These calculated values have been blurred a little, so none is exact.

With the approximate DFT (r2SCAN) functional, the association energy for (P(Si)–P(Si))•• from P(Si)• + P(Si)• (positive if bound) for the P-P pair (PSi–PSi) in zinc blende SiGe (ordered mixed crystal) (remark: P_Si–P_Si(+2) can rearrange into a lower defect; P_Si–P_Si can rearrange into a lower defect; P_Si(+1) can rearrange into a lower defect) works out to -0.52 eV.
Approximate hybrid DFT (HSE06) | Ca on Ga's site next to a vacancy of Ga in β-Ga2O3 (C2/m) (remark: Ca_Ga–v_Ga can rearrange into a lower defect; the host may rearrange around v_Ga(-2); v_Ga can rearrange into a lower defect) | association energy for E_F = E_v + E_g/2 (positive if bound) | about 0.3 eV
Method: approximate hybrid DFT (HSE06); property: association energy for Fermi level at the host's own trapped hole's level (positive if bound); structure: the F-Mg pair (FO–MgTi) in rutile TiO₂ (remark: sensitive to the host's soft mode; the host may rearrange around F_O–Mg_Ti(+1)); value: 0.19 eV.
Note on the Be-Be pair (BeGa–BeGa) in CuAu-I ordered InGaAs₂ (ordered mixed crystal) (remark: Be_Ga–Be_Ga(-2) can rearrange into a lower defect): association energy for n-type limit, E_F = E_c (positive if bound) with approximate hybrid DFT (HSE06) is 0.0 eV.
Using approximate DFT (r2SCAN), we find that the association energy for (N(C)–Hᵢ)× from N(C)• + Hᵢ′ (positive if bound) for the N-H pair (N(C)–Hᵢ) in 4H-SiC (P6₃mc) is 1.01 eV.
When the Ca-Hf pair (CaAl–HfAl) in alpha-Al₂O₃ is treated with approximate hybrid DFT (HSE06), the association energy for (Ca(Al)–Hf(Al))′′ from Ca(Al)′ + Hf(Al)′ (positive if bound) is about 0.1 eV.
Question: For the B-Ge pair (BSi–GeSi) in beta-Si₃N₄ (remark: some electrons of B_Si–Ge_Si(-3) may be the host's own), what is the association energy for (B(Si)–Ge(Si))′′′ from B(Si)′ + Ge(Si)′′ (positive if bound) in approximate DFT (r2SCAN)? Answer: -0.86 eV.
The approximate hybrid DFT (HSE06) number for the association energy for (O(S)–Ti(Mo))′ from O(S)× + Ti(Mo)′ (positive if bound) of the O-Ti pair (OS–TiMo) in molybdenite (MoS₂) (P6₃/mmc) is about 0.19 eV.
Q: What is the approximate hybrid DFT (HSE06) association energy for (V(Al)–V(O))′′′ from V(Al)′′′ + V(O)× (positive if bound) for an aluminum–oxygen divacancy (VAl–VO) in rhombohedral LaAlO₃? A: about 0.40 eV.
For a system consisting of the Si-Y pair (SiHf–YHf) in hafnon (HfSiO₄), the approximate hybrid DFT (HSE06) association energy for n-type limit, E_F = E_c (positive if bound) is -0.46 eV.
Property: association energy for E_F = E_v + E_g/2 (positive if bound); system: the C-Ga pair (CO–GaIn) in bixbyite In₂O₃ (Ia3̄) (remark: C_O–Ga_In(+6) may not be converged; C_O(+6) may not be converged); approximate hybrid DFT (HSE06) value: 2.0 eV.
For a system consisting of the Ga-Mg pair (GaAs–MgGa) in GaAs, the approximate DFT (r2SCAN) association energy for (Ga(As)–Mg(Ga))× from Ga(As)• + Mg(Ga)′ (positive if bound) is about 0.36 eV.
The short answer is that the approximate hybrid DFT (HSE06) association energy for Fermi level at the host's own trapped hole's level (positive if bound) for the Hf-P pair (HfGe–PGe) in α-quartz GeO₂ is -0.3 eV.
Within the approximate DFT (r2SCAN) approximation, the association energy for (Al(C)–V(C))× from Al(C)× + V(C)× (positive if bound) for Al on C's site next to a vacancy of C in C (Fd-3m) takes the value 6.93 eV.
Within approximate hybrid DFT (HSE06), the association energy for p-type limit, E_F = E_v (positive if bound) for the As-Mn pair (AsN–MnGa) in GaN comes to 0.33 eV.
Note on the Si-vacancy pair (SiC–VC) in 4H-SiC (remark: Si_C–v_C can rearrange into a lower defect): association energy for E_F = E_v + E_g/2 (positive if bound) with approximate hybrid DFT (HSE06) is about 1.30 eV.
Estimated association energy for (N(O)–Hᵢ)•••• from N(O)••• + Hᵢ• (positive if bound) for the N-H pair (N(O)–Hᵢ) in bixbyite In₂O₃ (remark: N_O–H_i(+4) may not be converged) (approximate hybrid DFT (HSE06)): -0.98 eV.
The approximate PBE0 data give the association energy for (F(O)–Ti(Zr))• from F(O)• + Ti(Zr)× (positive if bound) for the F-Ti pair (FO–TiZr) in monoclinic ZrO₂ as about 0.18 eV.
